Machine-learning estimates, not calculations

R-3m PdCoO2(0001) on P42/mnm CrO2(100)
functional: estimated r2SCAN+rVV10
ideal work of separation (W_sep): 2.23 J/m^2

Pm-3m TiIr3(111)/Fm-3m LaSb(100) stack
functional: estimated r2SCAN+rVV10
ideal work of separation (W_sep): 2.61 J/m^2

P-3m1 Ta2C(01-11)/Pnma Ru4Si3(001) stack
functional: estimated r2SCAN+rVV10
ideal work of separation (W_sep): 4 J/m^2

Pm-3m ScPd3(111)/C2/m NbAs2(001) stack
functional: estimated r2SCAN+rVV10
ideal work of separation (W_sep): 3.09 J/m^2

Ir(001) on ZrO2(110) (polar orthorhombic hafnia structure)
functional: estimated r2SCAN+rVV10
remark: this method failed a lab check: a work of adhesion's change between two substrates
separation work: 1.82 J/m^2

Pm-3m VIr3(111)/P63mc BeO(0001)A stack
functional: estimated r2SCAN+rVV10
remark: this method failed a lab check: work of separation
ideal work of separation (W_sep): 2.53 J/m^2

Pm-3m LuMg(100)/F-43m ZnS(100) stack
functional: estimated r2SCAN+rVV10
remark: this method failed a lab check: work of separation
ideal work of separation (W_sep): 3.33 J/m^2

C2/m MgV2O6(10-1)/C2/c BiO2(111) stack
functional: estimated r2SCAN+rVV10
ideal work of separation (W_sep): 0.65 J/m^2

I4/mmm MoSi2(101)/Im-3m Ta(100) stack
functional: estimated r2SCAN+rVV10
ideal work of separation (W_sep): 4.98 J/m^2

P42/mnm MgH2(101)/R-3m Ba2PCl(0001) stack
functional: estimated r2SCAN+rVV10
ideal work of separation (W_sep): 0.45 J/m^2

Im-3m V(100)/P4/mmm NbRu(110) stack
functional: estimated r2SCAN+rVV10
ideal work of separation (W_sep): 4.91 J/m^2

K(110) coating on HfO2(101) (tetragonal zirconia type)
functional: estimated r2SCAN+rVV10
remark: this method failed a lab check: a work of adhesion's change between two substrates
separation work: 0.67 J/m^2

P4/mmm FePt(001) on Fm-3m LaMg3(100)
functional: estimated r2SCAN+rVV10
ideal work of separation (W_sep): 3.17 J/m^2

R-3c Ga2O3(0001)/P-4m2 InGaAs2(001) [zincblende (100)] stack
functional: estimated r2SCAN+rVV10
ideal work of separation (W_sep): 1.16 J/m^2

Pnnm Pd2B(101)/Fddd Ag2SO4(001) stack
functional: estimated r2SCAN+rVV10
remark: this method failed a lab check: work of separation
ideal work of separation (W_sep): 1.19 J/m^2

Im-3m Na(100)/Fd-3m LiGa(110) stack
functional: estimated r2SCAN+rVV10
ideal work of separation (W_sep): 0.8 J/m^2